{"formula": "MnInReO7", "sg": "P-3", "xc": "ML-r2SCAN+U", "conduction-band effective mass [mₑ]": 3.8}
{"formula": "Sr3(AsO4)2", "sg": "Imma", "xc": "ML-DFT-r2SCAN", "conduction-band effective mass [mₑ]": 0.46}
{"formula": "NaMnPO3F3", "sg": "P21/c", "xc": "ML-r2SCAN+U", "conduction-band effective mass [mₑ]": 10.6}
{"formula": "MnBi2S4", "sg": "C2/m", "xc": "ML-r2SCAN+rVV10", "conduction-band effective mass [mₑ]": 0.41}
{"formula": "LuInF6", "sg": "Fm-3m", "xc": "ML-DFT-r2SCAN", "conduction-band effective mass [mₑ]": 0.61}
{"formula": "Ca2LaInO5", "sg": "Cmc21", "xc": "ML-DFT-r2SCAN", "conduction-band effective mass [mₑ]": 0.47}
{"formula": "Rb8Hg2In5VTe16", "sg": "P-42m", "xc": "ML-r2SCAN+rVV10", "conduction-band effective mass [mₑ]": 1.52}
{"formula": "CsKAl2Cl8", "sg": "I212121", "xc": "ML-r2SCAN+rVV10", "conduction-band effective mass [mₑ]": 0.45}
{"formula": "BaCu2GeSe4", "sg": "P3121", "xc": "ML-HSE06 with spin-orbit coupling where it matters, over all directions", "conduction-band effective mass [mₑ]": 0.200}
{"formula": "SrLaP2RhS7O2", "sg": "P-1", "xc": "ML-DFT-r2SCAN", "conduction-band effective mass [mₑ]": 1.68}
{"formula": "Tb5C2I9", "sg": "P21/c", "xc": "ML-r2SCAN+rVV10", "conduction-band effective mass [mₑ]": 3.1}
{"formula": "RbH4C2PO6", "sg": "P-1", "xc": "ML-DFT-r2SCAN", "conduction-band effective mass [mₑ]": 11.4}
{"formula": "Co3Bi4O6F6", "sg": "R3", "xc": "ML-r2SCAN+U", "conduction-band effective mass [mₑ]": 0.80}
{"formula": "K4PbCl6", "sg": "R-3c", "xc": "ML-r2SCAN+rVV10", "conduction-band effective mass [mₑ]": 2.05}
{"formula": "NH4BiO2", "sg": "P21/c", "xc": "ML-r2SCAN+rVV10", "conduction-band effective mass [mₑ]": 0.59}
{"formula": "SrCu2F8", "sg": "I422", "xc": "ML-DFT-r2SCAN", "conduction-band effective mass [mₑ]": 6.5}
{"formula": "C4H3BrO4", "sg": "P21/m", "xc": "ML-r2SCAN+rVV10", "conduction-band effective mass [mₑ]": 4.6}
{"formula": "Ba3La2(PO4)4", "sg": "C2/c", "xc": "ML-DFT-r2SCAN", "conduction-band effective mass [mₑ]": 27.4}
{"formula": "Na2In2TeS6", "sg": "C2/m", "xc": "ML-DFT-r2SCAN", "conduction-band effective mass [mₑ]": 0.70}
{"formula": "SmSbO3", "sg": "P21/c", "xc": "ML-DFT-r2SCAN", "conduction-band effective mass [mₑ]": 1.10}
{"formula": "ordered GaSe0.75S0.25", "sg": "P63mc", "xc": "ML-r2SCAN+rVV10, without spin-orbit coupling, over all directions", "conduction-band effective mass [mₑ]": 0.42}
{"formula": "LiDyO2", "sg": "I41/amd", "xc": "ML-r2SCAN+rVV10", "conduction-band effective mass [mₑ]": 0.48}
{"formula": "Ra4LaYSb2O12", "sg": "P21/m", "xc": "ML-DFT-r2SCAN", "conduction-band effective mass [mₑ]": 0.43}
{"formula": "LaBiZnO4", "sg": "Pca21", "xc": "ML-DFT-r2SCAN", "conduction-band effective mass [mₑ]": 0.71}